* Pm$\bar{3}$m Ni$_{3}$Ge (100) with a P2$_{1}$3 cobalt monosilicide (110) overlayer: ML-r2SCAN+rVV10 (remark: this method failed a lab check) work of separation (WoS) 4.55 J/m2
* amorphous La62Sr22Ni16 oxide: ML-r2SCAN+rVV10 (remark: a learned potential made the glass) ΔE$_{f}$ -3.25 eV atom⁻¹
* interface of PbHf$_{0.5}$Ti$_{0.5}$O$_{3}$ with LaAl$_{0.25}$Sc$_{0.75}$O$_{3}$, pseudomorphic on Ba$_{0.5}$Pb$_{0.5}$TiO$_{3}$(001): an ML model of a dielectric-dependent hybrid+SOC (remark: this method failed a lab check) valence-band offset (PbHf$_{0.5}$Ti$_{0.5}$O$_{3}$ minus LaAl$_{0.25}$Sc$_{0.75}$O$_{3}$) 0.94 eV
* orthorhombic PuTh$_{2}$SnSi$_{4}$ (#38), (122) surface: ML-RPBE RPBE adsorption energy of NH -0.80 eV
* HfPd2Ag3 (C2/m), (001) surface: ML-r2SCAN surface formation energy 1.09 J/m2
* Bi4Ti3O12 (Pc), interstitial Al, in the growth that favours it most: ML-r2SCAN with HSE06 band edges (remark: further charges may be stable) formation energy ΔE$_{f}$ with the Fermi level at the center of the bandgap 0.90 eV
* P6$_{3}$/mmc zirconium (0001) contact on Fm$\bar{3}$m strontium telluride (100): ML-r2SCAN+rVV10 with HSE06 band edges (remark: this method failed a lab check) E$_{c}$ − E$_{F}$ at the interface 0.15 eV
* Zr$_{5}$Si$_{3}$ deposited on β-Ga$_{2}$O$_{3}$ ($\bar{2}$01): ML-r2SCAN interface energy per unit area -2.82 J/m2